Estimates, from a fitted model

Columns: ML-estimated volume per atom [Å³ per atom]; ML-estimated thermal conductivity [W/(m K)]; ML-estimated modulus of compression [GPa]; ML-estimated Debye temperature θ_D [K]; ML-estimated formation enthalpy [eV/atom]
NiCe6Pb4S14 is 24.0, 0.86, 58, 240, -1.69
La2Bi2AuO is 26.0, 1.07, 73, 184, -1.60
Na2PdCl4O12 is 14.59, 1.52, 18.2, 245, -0.51
TeAg2PtO6 is 12.95, 2.19, 94, 242, -0.74
Tm3Tl2S2 is 23.8, 12.4, 74, 201, -1.38
LiCu(SeO4)F is 11.87, 2.38, 54, 384, -1.41
Sr2PtHfO6 (space group Fm-3m, No. 225) is 12.88, 4.01, 175, 416, -2.76
Rb2V5Fe3Ag4O20 is 13.52, 1.60, 92, 370, -1.89
Y3GaAu5 is 20.6, 10.7, 100, 197, -0.81
TiAsMn is 14.81, 5.8, 123, 401, -0.72
Nb0.94Mo0.06 is 17.90, 35.9, 178, 272, -0.03
RbV2I3O13 is 15.58, 1.10, 31.9, 260, -1.23
Ca2ZnO3 is 12.84, 3.93, 114, 523, -2.78
K2LiSbS3 is 26.7, 0.87, 18.5, 210, -1.12
Na2TeH10N2O14 is 10.31, 1.09, 21.6, 315, -0.95
Pr4GeTe4S4 is 27.6, 0.74, 54, 230, -1.66
TmZrNi5Au2 is 14.80, 21.2, 155, 294, -0.49
Cs3ZrSnF9 is 20.0, 0.60, 24.1, 188, -3.27
RePNi is 12.29, 11.0, 241, 362, -0.40
Na2WTeO6 is 14.22, 1.27, 42.4, 294, -1.92
ZrMn4Br5 is 24.7, 1.47, 24.4, 189, -1.10
BH4IBrO4F is 12.90, 1.08, 17.0, 218, -1.11
La3Ni2Al2O3 is 16.99, 11.0, 111, 341, -2.08
CrPW is 12.93, 10.1, 241, 421, -0.39